Machine-learning estimates, not calculations

We ran ML-predicted r2SCAN on substitutional Zn on the Ti sublattice diffusing with a Ti vacancy in TiC (space group Fm-3m) (rock-salt) and found that its activation energy for migration is 4.86 eV.

We ran ML-estimated HSE06 on Ti on In's site next to W on In's site in bixbyite In2O3 (remark: shallow levels aren't counted) and found that its energy of the +4/+3 transition above the valence band top is 2.37 eV.

We ran ML-r2SCAN on W on Si moving with a neighbouring V_Si in NiSi (orthorhombic) and found that its energy barrier for diffusion (excluding formation) is 1.91 eV.

When one Cr atom in an interstitial position immediately neighbouring a single Ga atom replacing N in β-Si3N4 is calculated with ML-predicted HSE06 (remark: shallow levels aren't counted), the ε(+3/+2) above the valence band maximum is 0.5 eV.